# Predictions of a model fitted to DFT for known or invented materials (not calculations)

TlMnAlO5 (space group No. 12), (20-1) face, from the bulk band edges by ML-HSE06 -> valence band maximum below the vacuum level 8.08 eV
Cs4HgAs2 (space group No. 166), (01-18) face, from the bulk band edges by ML-HSE06 -> valence band maximum below the vacuum level 2.46 eV
Na2MgAl6O11 (space group No. 15), (111) face, from the bulk band edges by ML-HSE06 -> valence band maximum below the vacuum level 6.60 eV
Ti2N2Se (space group No. 71), (001) face, from the bulk band edges by ML-HSE06 -> valence band maximum below the vacuum level 6.30 eV
Mg2TiCl6 (space group P-31m), (0001) surface, from the bulk band edges by ML-r2SCAN+U+rVV10 -> valence band maximum below the vacuum level 5.85 eV
Ra2ZnHf2OS6 (space group No. 113), (102) face, from the bulk band edges by ML-r2SCAN -> valence band maximum below the vacuum level 5.66 eV
SrCO3 (space group R-3c), (11-20) surface, from the bulk band edges by ML-r2SCAN -> valence band maximum below the vacuum level 6.11 eV
Ag2WSe4 (space group No. 62), (100) face, from the bulk band edges by ML-HSE06 -> valence band maximum below the vacuum level 5.76 eV
Ba2Cu(AsO4)2 (space group No. 12), (310) face, from the bulk band edges by ML-HSE06 -> valence band maximum below the vacuum level 7.84 eV
GaTiSbO6 (space group No. 113), (001) face, from the bulk band edges by ML-r2SCAN+U -> valence band maximum below the vacuum level 6.82 eV
Nb9SbO25 (space group I-4), (100) surface, from the bulk band edges by ML-HSE06 -> valence band maximum below the vacuum level 8.34 eV
VO(NbO4) (space group P4/n), (001) surface, from the bulk band edges by ML-HSE06 -> valence band maximum below the vacuum level 9.53 eV
NaIrSeS (space group No. 2), (001) face, from the bulk band edges by ML-r2SCAN+rVV10 -> valence band maximum below the vacuum level 2.42 eV
Ca2SeS (space group No. 166), (01-15) face, from the bulk band edges by ML-r2SCAN+rVV10 -> valence band maximum below the vacuum level 5.01 eV
Sn3GeO8 (space group No. 113), (001) face, from the bulk band edges by ML-HSE06 -> valence band maximum below the vacuum level 8.60 eV
Ta2O5 (space group C2/c), (111) surface, from the bulk band edges by ML-HSE06 -> valence band maximum below the vacuum level 8.45 eV
CuAl3O5 (space group No. 12), (33-2) face, from the bulk band edges by ML-HSE06 -> valence band maximum below the vacuum level 6.06 eV
LiCa2NiN2 (space group Pmmm), (100) surface, from the bulk band edges by ML-r2SCAN -> valence band maximum below the vacuum level 2.30 eV
Ge2As2O7 (space group No. 225), (110) face, from the bulk band edges by ML-HSE06 -> valence band maximum below the vacuum level 7.41 eV
Tl2GeS3 (space group No. 36), (021) face, from the bulk band edges by ML-HSE06 -> valence band maximum below the vacuum level 5.24 eV
Tl4TiO3S (space group No. 11), (10-1) face, from the bulk band edges by ML-HSE06 -> valence band maximum below the vacuum level 4.96 eV
BiInTe (space group No. 62), (112) face, from the bulk band edges by ML-r2SCAN+rVV10 -> valence band maximum below the vacuum level 5.07 eV
CsAuPSeS2 (space group No. 46), (011) face, from the bulk band edges by ML-r2SCAN+rVV10 -> valence band maximum below the vacuum level 4.91 eV
Co2ZnO4 (space group Fddd), (001) surface, from the bulk band edges by ML-HSE06 -> valence band maximum below the vacuum level 7.35 eV